Estimated by a model fitted to DFT

* rhombohedral YOF, Fe interstitial in charge state +2: ML-estimated HSE06 migration energy 2.14 eV
* InGaAs2 in P-4m2, interstitial H, q = -1, ordered zinc-blende: ML-estimated HSE06 diffusion barrier 0.75 eV
* Sc2O3 in Ia-3, F migration by the interstitial mechanism, bixbyite, charge +1: surrogate HSE06 migration barrier 2.62 eV
* Cu2O in Pn-3m, Ti atom at an interstitial site carrying total charge +2, cuprite: surrogate r2SCAN migration enthalpy 0.72 eV
* tetragonal ZrO2, interstitial Mg atoms carrying total charge +2: ML-estimated r2SCAN activation energy for migration 1.52 eV
* Si in Fd-3m, Hf substituting Si and migrating via a Si vacancy carrying total charge 0, diamond-cubic: estimated r2SCAN migration energy 2.28 eV
* GaSb in F-43m, migration of interstitial Hf, zinc-blende, charge +2: ML-predicted HSE06 long-range migration barrier 1.55 eV
* W in Im-3m, Re_W-V_W pair, bcc: ML-r2SCAN migration barrier 2.09 eV
* ZnO in P63mc, migration of interstitial titanium, wurtzite, charge +4: ML-estimated HSE06 migration energy 1.46 eV
* SiC, Fe_Si–V_Si pair with charge -1, 3C: ML-estimated r2SCAN hopping barrier for long-range diffusion 3.94 eV
* WS2 in P63/mmc, 0 state of the Cr interstitial, bulk 2H: ML-estimated HSE06 migration barrier 0.93 eV
* HfSiO4 in I41/amd, interstitial N atoms [-1], zircon-type: estimated r2SCAN energy barrier for diffusion (excluding formation) 1.19 eV
* Si2N2O, As on interstitial sites [0], orthorhombic: ML-estimated r2SCAN hopping barrier for long-range diffusion 0.81 eV
* CaF2 in Fm-3m, interstitial B atom in the +1 charge state, fluorite-type: ML-predicted r2SCAN migration enthalpy 1.38 eV
* GeO2, Co interstitial [+1], rutile: ML-r2SCAN hopping barrier for long-range diffusion 0.51 eV
* In2O3 in Ia-3, Ag_In + V_In complex in the -4 charge state, bixbyite: ML-r2SCAN migration barrier 2 eV